Estimated by a model fitted to DFT

Mg(0001) in contact with monoclinic tungsten trioxide-type WO3(−101) was studied in ML-r²SCAN+rVV10 (remark: this method failed a lab check: a work of adhesion's change between two substrates), where its interfacial work of separation equals 1.66 J m-2.
L12 NbIr3(100) on top of orthorhombic Na2S5(110) was studied in ML-r²SCAN+rVV10 (remark: this method failed a lab check: work of separation), where its interfacial work of separation equals 2.94 J m-2.
orthorhombic Ir2Si(001) on top of α-Th(100) was studied in ML-r²SCAN+rVV10, where its interfacial work of separation equals 4.29 J m-2.
Within ML-r²SCAN+rVV10, Fm-3m ScSb(100) on P4/nmm AcOBr(001) (remark: this method failed a lab check: work of separation) is found to have an interfacial work of separation of 0.62 J m-2.
Within ML-r²SCAN+rVV10, L12 ScRh3(100) on top of hexagonal Be(0001) is found to have an interfacial work of separation of 4.89 J m-2.
Within ML-r²SCAN+rVV10, cubic CsPbCl3(100) on top of cubic ZnAl2O4(100) is found to have an interfacial work of separation of 1.28 J m-2.
Within ML-r²SCAN+rVV10, cubic Co2MnGa(100) on top of tetragonal BaWO4(001) (remark: this method failed a lab check: work of separation) is found to have an interfacial work of separation of 1.35 J m-2.
Within ML-r²SCAN+rVV10, Fm-3m NaCl(110) on Pm-3m KTaO3(110) is found to have an interfacial work of separation of 0.88 J m-2.
Within ML-r²SCAN+rVV10, hexagonal WC(10-10) on top of tetragonal BaWO4(001) (remark: this method failed a lab check: work of separation) is found to have an interfacial work of separation of 0.5 J m-2.
Within ML-r²SCAN+rVV10, orthorhombic NiSi(001) on top of zinc-blende ZnTe(110) (remark: this method failed a lab check: work of separation) is found to have an interfacial work of separation of 0.89 J m-2.
hexagonal NbN(10-11) on top of fcc Pt(100) was studied in ML-r²SCAN+rVV10, where its interfacial work of separation equals 5.19 J m-2.
hexagonal Ru(0001) on top of monoclinic Zn3Mo2O9(001) was studied in ML-r²SCAN+rVV10 (remark: this method failed a lab check: work of separation), where its interfacial work of separation equals 1.6 J m-2.
Within ML-r²SCAN+rVV10, I41/amd YSi2(001) on Pmc21 InGaN2(100) [wurtzite (11-20)] (remark: this method failed a lab check: work of separation) is found to have an interfacial work of separation of 2.3 J m-2.
Within ML-r²SCAN+rVV10, pyrite-type PdAs2(110) on top of anti-ThCr2Si2-type Gd2BiO2(103) is found to have an interfacial work of separation of 1.27 J m-2.
fcc Pd(111) on top of cubic BeS(100) was studied in ML-r²SCAN+rVV10 (remark: this method failed a lab check: work of separation), where its interfacial work of separation equals 1.92 J m-2.
Pm-3m TiRu(111) on Fd-3m YNi2(111) was studied in ML-r²SCAN+rVV10, where its interfacial work of separation equals 3.83 J m-2.
Within ML-r²SCAN+rVV10, rhombohedral CaPdF6(11-20) on top of tetragonal PtS(110) is found to have an interfacial work of separation of 0.8 J m-2.
Ag(001) in contact with rock salt-type BaO(110) was studied in ML-r²SCAN+rVV10 (remark: this method failed a lab check: a work of adhesion's change between two substrates), where its interfacial work of separation equals 0.92 J m-2.
Within ML-r²SCAN+rVV10, Ti(0001) in contact with Co2Si-type Ni2Si(101) (remark: this method has passed no lab check, and failed one on pairs that react) is found to have an interfacial work of separation of 4.69 J m-2.
Within ML-r²SCAN+rVV10, tetragonal NbPd3(101) on top of orthorhombic GeF2(011) (remark: this method failed a lab check: work of separation) is found to have an interfacial work of separation of 2.7 J m-2.
TiSi2(010) (Fddd) on top of orthorhombic Te2SO7(010) was studied in ML-r²SCAN+rVV10 (remark: this method failed a lab check: work of separation), where its interfacial work of separation equals 0.82 J m-2.
Within ML-r²SCAN+rVV10, NiAl(110) in contact with Sn-terminated 211 MAX-type Ti2SnC(0001) (remark: this method has passed no lab check, and failed one on pairs that react) is found to have an interfacial work of separation of 2.06 J m-2.
Within ML-r²SCAN+rVV10, Hf(0001) on Ta2C(0001) (anti-CdI2 structure) (remark: this method has passed no lab check, and failed one on pairs that react) is found to have an interfacial work of separation of 4.77 J m-2.
Within ML-r²SCAN+rVV10, P63/mmc InSe(0001) on Pnnm Bi2O2S(021) is found to have an interfacial work of separation of 0.26 J m-2.
Within ML-r²SCAN+rVV10, monoclinic NbSb2(10-1) on top of fluorite-type DyH2(111) is found to have an interfacial work of separation of 1.42 J m-2.
cubic MgAg(100) on top of ferroelectric orthorhombic HfO2(100) was studied in ML-r²SCAN+rVV10 (remark: this method failed a lab check: work of separation), where its interfacial work of separation equals 1.25 J m-2.
Within ML-r²SCAN+rVV10, cubic PtAl(111) on top of hexagonal MoTe2(0001) (remark: this method failed a lab check: work of separation) is found to have an interfacial work of separation of 1.24 J m-2.
Im-3m Li(111) on P63/mmc Os(0001) was studied in ML-r²SCAN+rVV10, where its interfacial work of separation equals 2.72 J m-2.
Within ML-r²SCAN+rVV10, hexagonal PtSn(10-10) on top of 4H SiC(11-20) (remark: this method failed a lab check: work of separation) is found to have an interfacial work of separation of 1.77 J m-2.
α-W(110) on top of orthorhombic GeAsSe(001) was studied in ML-r²SCAN+rVV10 (remark: this method failed a lab check: work of separation), where its interfacial work of separation equals 1.77 J m-2.
monoclinic Ni3Sn4(001) on top of tetragonal SrAu2O4(100) was studied in ML-r²SCAN+rVV10 (remark: this method failed a lab check: work of separation), where its interfacial work of separation equals 2.46 J m-2.
Within ML-r²SCAN+rVV10, R-3m NaLuS2(10-14) on I-42m Cu2CdSnS4(001) is found to have an interfacial work of separation of 0.79 J m-2.